Estimates, from a fitted model

For each compound: ML-estimated shear modulus [GPa]; ML-estimated mean atomic volume [Å^3]; ML-estimated linear thermal expansion coefficient [10⁻⁶/K]; ML-estimated bulk modulus [GPa]
tantalum aluminum boride TaAlB 138 12.3 8.0 214
erbium aluminum fluoride ErAlF₆ 43.9 14.6 7.2 61
strontium lithium rhenium oxide Sr₂LiReO₆ 48.1 12.2 16.1 102
Sr-Ba compound Sr₀.₉₆Ba₀.₀₄ 5.6 56 23.0 12.0
cerium bismuth cobalt arsenide Ce₀.₉₈Bi₀.₀₂Co₁.₈₃As₂ 60 16.8 15.4 91
gold cobalt phosphide Au₀.₉₇Co₀.₀₃P 26.2 19.0 13.1 84
zirconium boride Zr₁₅B₁₉ 164 12.3 6.5 195
Tb₂Ca₃Ge₃O₁₂ 54 13.6 7.8 117
Eu-Al-Pd compound EuAlPd₅ 49.4 16.7 12.8 134
cadmium silver fluoride CdAgF₃ 20.6 14.2 17.6 72
Ba₀.₉₂Ni₄As₃Sn₉ 42.0 21 14.1 88
ytterbium neodymium oxide YbNdO₃ 71 14.1 9.0 150
V₂SN 107 11.4 10.3 189
TaNbAs₂PdO₁₀ 39.6 13.7 6.6 64
LaBi2 21.7 32 15.5 53
cerium neodymium oxide Ce₀.₈₈Nd₀.₁₂O₁.₉₅ 80 13.5 11.2 196